These calculated values have been blurred a little, so none is exact

O vacancy in α-quartz SiO2 was studied in approximate HSE06, where its ε(0/-1) − E_V equals 8.26 eV.
Within approximate HSE06, N at an O site paired with a missing O atom in θ-Al2O3 is found to have a +1/-1 level, VBM-referenced of 4.3 eV.
The H interstitial adjacent to Ga substituting for Hf in HfZrO4 (space group Pc) (an ordered alloy) was studied in approximate HSE06, where its ε(+1/0) above the valence band maximum equals 0.06 eV.
Within approximate HSE06, a nearest-neighbor pair of Sr on the Hf site and substitutional Sn on the Hf sublattice in monoclinic HfO2 (remark: the host may rearrange around Sn_Hf–Sr_Hf(+1); a lower state of Sn_Hf–Sr_Hf(+1) may be missing; the host may rearrange around Sn_Hf–Sr_Hf(0)) is found to have a +1/0 level, VBM-referenced of -0.21 eV.